Values estimated by a neural network

1. AlCo3Si3W6C6 (I4/mmm): ML-r²SCAN energy of formation -0.08 eV per atom
2. Ba₁₂Al₁₄O₃₃ (P1): ML-r²SCANh energy of formation -3.26 eV per atom
3. La₃Ni₄Cu₂ (C2/m): ML-r²SCAN energy of formation -0.22 eV per atom
4. Ba₂S (R3̄m): ML-r²SCAN energy of formation -1.55 eV per atom
5. YSc₂PtAu₂Mn₃ (Amm2): ML-r²SCAN energy of formation -0.69 eV per atom
6. ordered In₀.₅Ga₀.₅Ag₂Ge (C2/m): ML-r²SCAN energy of formation 0.12 eV per atom
7. ZrMnRh₂In₂ (Cm): ML-r²SCAN energy of formation -0.56 eV per atom
8. Ac₄SiSe₃ (I4̄3m): ML-r²SCAN energy of formation -1.84 eV per atom
9. Cs₃SbO₄ (P4₁22): ML-r²SCAN energy of formation -1.67 eV per atom
10. C22H26CdN8O6 (P-1): ML-r²SCAN+rVV10 energy of formation -0.23 eV per atom
11. BaLa₂Re₄O₁₂ (Fddd): ML-r²SCANh energy of formation -2.36 eV per atom
12. ZrV₇P₈ (P3m1): ML-r²SCAN energy of formation -0.96 eV per atom